Calculated results with some random noise added

With approximate HSE06, we obtain for a C atom occupying an O lattice site next to Cu at an interstitial site in m-hafnium(IV) oxide (remark: C_O–Cu_i(+5) may not be converged; the host may rearrange around C_O–Cu_i(+4); a level of C_O–Cu_i may be missing) an E(4+/5+) - E_VBM of 3.09 eV.